Surrogate-model predictions

* P-62m NaO(10-10)/F-43m GaSb(110) interface: surrogate r2SCAN+rVV10 work of separation 1.2 J m-2
* P6/mmm TaB2(0001)/P6_3/mmc Nb2GaC(0001) interface: surrogate r2SCAN+rVV10 work of separation 6.8 J m-2
* P4/mbm Hf3Si2(110)/Pnma Co2Si(001) interface: surrogate r2SCAN+rVV10 work of separation 4.9 J m-2
* Fm-3m Co2FeSi(110)/P-3m1 Ag2F(10-10) interface: surrogate r2SCAN+rVV10 work of separation 2.2 J m-2